A fitted model's guesses for known or invented materials (not simulated directly).

Calculations on CaKAsO4 (P21) with ML-r2SCAN meta-GGA yield a longitudinal sound speed of 5.04 km/s. With ML-r2SCAN meta-GGA, we obtain for La2BaF8 (P4/mmm) a longitudinal sound speed of 4.78 km/s. Calculations on Rh2Sc (Imma) with ML-r2SCAN meta-GGA yield a longitudinal sound speed of 5.58 km/s. With ML-r2SCAN meta-GGA, we obtain for Au2Pd5Ag14Mn4 (P4/nmm) a longitudinal sound speed of 3.99 km/s. Calculations on Rb6BaO4 (Pnna) with ML-r2SCAN meta-GGA yield a longitudinal sound speed of 3.13 km/s. Calculations on Ac2SbO2 (I4/mmm) with ML-r2SCAN meta-GGA yield a longitudinal sound speed of 3.59 km/s. With ML-r2SCAN meta-GGA, we obtain for In2ZnRh3Ca2 (P3m1) a longitudinal sound speed of 4.04 km/s. With ML-r2SCAN meta-GGA, we obtain for Zr4ScSe8 (F-43m) a longitudinal sound speed of 4.04 km/s. With ML-r2SCAN meta-GGA, we obtain for U4YO4Se5 (I4/mmm) a longitudinal sound speed of 4.21 km/s. With ML-r2SCAN meta-GGA, we obtain for AgNdGe (P-62m) a longitudinal sound speed of 4.27 km/s. With ML-r2SCAN meta-GGA, we obtain for MgPt2 (C2/m) a longitudinal sound speed of 4.26 km/s. Calculations on PdCa2Si3 (Fmmm) with ML-r2SCAN meta-GGA yield a longitudinal sound speed of 6.23 km/s. Calculations on Al2Pd5Ir (P1) with ML-r2SCAN meta-GGA yield a longitudinal sound speed of 4.95 km/s. With ML-r2SCAN meta-GGA, we obtain for AlMoSc (Imma) a longitudinal sound speed of 6.52 km/s. With ML-r2SCAN meta-GGA, we obtain for W2Pd3Pt (Pmm2) a longitudinal sound speed of 5.12 km/s. With ML-r2SCAN meta-GGA, we obtain for TiSc2C2 (C2/m) a longitudinal sound speed of 8.24 km/s. With ML-r2SCAN meta-GGA, we obtain for Sc4Ge2SeS (Amm2) a longitudinal sound speed of 5.98 km/s. Calculations on AgYSrSe3 (P21/m) with ML-r2SCAN+rVV10 yield a longitudinal sound speed of 3.86 km/s. Calculations on SnPtCrO6 (P42nm) with ML-r2SCAN+U yield a longitudinal sound speed of 6.82 km/s. Calculations on YbAg2Mn (Fm-3m) with ML-r2SCAN meta-GGA yield a longitudinal sound speed of 3.35 km/s. Calculations on CaAsO3F (R3m) with ML-r2SCAN meta-GGA yield a longitudinal sound speed of 5.51 km/s. With ML-r2SCAN meta-GGA, we obtain for Co3U (Pm-3m) a longitudinal sound speed of 4.65 km/s. Calculations on CoGeO3 (R3c) with ML-r2SCAN+U yield a longitudinal sound speed of 7.77 km/s. Calculations on ZnCoTe4 (P2/m) with ML-r2SCAN+rVV10 yield a longitudinal sound speed of 3.14 km/s.